Surrogate-model predictions

According to ML-estimated r²SCAN, interstitial Mn (Mn_i) diffusion in carborundum (space group F-43m, No. 216) (3C, q = +3) has a migration barrier of 3.19 eV.
According to ML-HSE, I migration by the interstitial mechanism in Al2O3 (space group R-3c) (corundum, charge +3) has a migration barrier of 2.93 eV.
According to surrogate HSE, interstitial Pd (Pd_i) diffusion in carbon (space group Fd-3m, No. 227) (diamond-cubic, q = +1) has a migration barrier of 2.37 eV.